At the ML-r2SCAN+rVV10 level, MnSi (space group P213) shows a formation enthalpy of -0.4 eV per atom.